{"compound": "K3Bi2ScS6", "space_group": "P2_1, #4", "system": "(10-1) facet, from the bulk band edges", "method": "ML-hybrid DFT (HSE06)", "ionisation energy [eV]": 4.97}
{"compound": "Pm-3m TiRu(100) on C2/m Al2O3(100)", "method": "ML-r2SCAN+rVV10 with HSE06 band edges", "remark": "this method failed a lab check", "ΦBn [eV]": 1.58}
{"compound": "ZnInAsTe", "space_group": "R3m", "system": "O on As's site, in the growth that favours it most", "method": "ML-r2SCAN+rVV10 with HSE06 band edges", "remark": "further charges may be stable", "E_form (EF at midgap) [eV]": 1.68}
{"compound": "zinc-blende magnesium telluride", "system": "(100) facet", "method": "ML-DFT (r2SCAN)", "surface energy [J m-2]": 0.58}
{"compound": "non-crystalline Sb10Se74S16", "method": "ML-r2SCAN with HSE06's shift", "remark": "a learned potential made the glass; this method failed a lab check", "estimated Tauc-plot optical bandgap [eV]": 1.39}
{"compound": "Pd2Ge on BAs(001)", "method": "ML-DFT (r2SCAN)", "specific interface energy γi [J m-2]": 0.88}
{"compound": "Ag(001) on a GeO2(0001) (quartz structure) substrate", "method": "ML-r2SCAN+rVV10", "remark": "this method failed a lab check", "interfacial work of separation [J m-2]": 0.45}
{"compound": "Al12Hf35N25", "space_group": "Amm2, #38", "system": "(013) facet", "method": "ML-r2SCAN+D4", "WF [eV]": 3.60}
{"compound": "non-crystalline Sn45Ge6As49", "method": "ML-hybrid DFT (HSE06)", "remark": "a learned potential made the glass", "estimated band gap excluding tail states [eV]": 1.51}
{"compound": "CsH(100) [Fm-3m]/NdSe2(100) [P2_1/c]", "method": "ML-r2SCAN+rVV10", "remark": "this method failed a lab check", "interfacial work of separation [J m-2]": 0.34}
{"compound": "TCP", "space_group": "R-3m, #166", "system": "(01-12) facet, from the bulk band edges", "method": "ML-DFT (r2SCAN)", "ionisation energy [eV]": 6.96}
{"compound": "Nb4VN5", "space_group": "P6_3/mmc, #194", "method": "ML-DFT (r2SCAN)", "bulk modulus B0 [GPa]": 314}
{"compound": "Rh", "space_group": "Fm-3m", "system": "dilute La solute", "method": "ML-DFT (r2SCAN)", "heat of solution with respect to the pure elemental solute [eV]": 0.44}
{"compound": "Nb5Fe2Ni3", "space_group": "Fd-3m, #227", "method": "ML-DFT (r2SCAN)", "average linear thermal expansivity at room temperature [10⁻⁶/K]": 7.8}
{"compound": "Al2Ir2Pb", "space_group": "Cmmm, #65", "method": "ML-DFT (r2SCAN)", "bulk modulus B0 [GPa]": 112}
{"compound": "Ti2VRh9", "space_group": "P4/mmm, #123", "system": "(112) facet", "method": "ML-DFT (r2SCAN)", "WF [eV]": 4.77}
{"compound": "CaPt2As", "space_group": "Pnma, #62", "method": "ML-DFT (r2SCAN)", "average linear thermal expansivity at room temperature [10⁻⁶/K]": 13.6}
{"compound": "W(HSiO3)2", "space_group": "C2/m, #12", "method": "ML-hybrid DFT (HSE06)", "estimated band gap [eV]": 3.72}
{"compound": "SrCuNi2F8", "space_group": "P-1, #2", "method": "ML-DFT (r2SCAN)", "mh* [m₀]": 17.0}
{"compound": "TlInTe2(110) [I4/mcm]/NiAl(110) [Pm-3m]", "method": "ML-r2SCAN+rVV10", "remark": "this method failed a lab check", "interfacial work of separation [J m-2]": 0.76}
{"compound": "ReCr3Si8", "space_group": "P4/mmm, #123", "system": "(100) facet", "method": "ML-DFT (r2SCAN)", "surface energy [J m-2]": 2.24}
{"compound": "Sr3Ti8Ni6As6Pb", "space_group": "P-3m1", "method": "ML-r2SCAN+rVV10", "formation energy [eV atom⁻¹]": -0.85}
{"compound": "InLaS3", "space_group": "P-31c, #163", "method": "ML-hybrid DFT (HSE06)", "estimated band gap [eV]": 2.26}
{"compound": "non-crystalline Ti0.51Si0.36Ta0.13O1.827N0.159", "method": "ML-DFT (r2SCAN)", "remark": "a learned potential made the glass", "estimated Eg including tail states [eV]": 2.60}